Every entry in this file is a machine-learned estimate of what the listed functional would return, not a calculated or measured result. Some random noise has been added.

The surrogate r2SCAN data give the interface segregation energy (lowest-energy interface site minus semiconductor bulk site) for the F_i defect where YC2 (relaxed from COD 1532420) meets Si(110) (remark: an idealized interface) as about -2.14 eV.
The entry for the Eu/Ge(001) interface with an interstitial N atom (remark: an idealized interface) records the surrogate r2SCAN dopant segregation energy (best interface site relative to the semiconductor interior, negative if the interface is preferred) as -3.3 eV.
For the segregation energy of the Sc3Si5/SiGe(110) heterointerface hosting an extra Co atom between lattice sites (remark: an idealized interface), surrogate r2SCAN yields -3.10 eV.
In the case of substitutional Te at the buried interface of amorphous La0.8Si0.2O1.6-covered Si(001) (remark: an idealized interface; a learned potential made the glass), the solute segregation energy (energy with the dopant at its preferred interface site less that with it in the semiconductor) from surrogate r2SCAN is -1.4 eV.
Using surrogate r2SCAN, we find that the dopant segregation energy (best interface site relative to the semiconductor interior, negative if the interface is preferred) for an interstitial W atom where Zn meets Si(110) (remark: an idealized interface) is -2.37 eV.
